crystal & functional & remark & work of separation [J/m²] \\
\hline
Al(111) on a Li$_2$O(110) substrate & ML-r2SCAN+rVV10 & this method failed a lab check & 1.08 \\
TiN(001) on a VC(001) substrate & ML-r2SCAN+rVV10 & this method failed a lab check & 1.44 \\
RuAl(110) on GeO2(110) (rutile structure) & ML-r2SCAN+rVV10 & this method failed a lab check & 1.60 \\
W(110) on Li2O(110) (antifluorite structure) & ML-r2SCAN+rVV10 & this method failed a lab check & 1.53 \\
Re(0001) on a HfSiO$_4$(100) substrate & ML-r2SCAN+rVV10 & this method failed a lab check & 1.14 \\
Ru(0001) on NbB(010) (CrB structure) & ML-r2SCAN+rVV10 & this method failed a lab check & 5.09 \\
Cu$_3$Au(111) on a LaInO$_3$(001) substrate & ML-r2SCAN+rVV10 & this method failed a lab check & 1.30 \\
Nb(110) on a Mo-ended MoB$_2$(0001) substrate & ML-r2SCAN+rVV10 & this method failed a lab check & 5.12 \\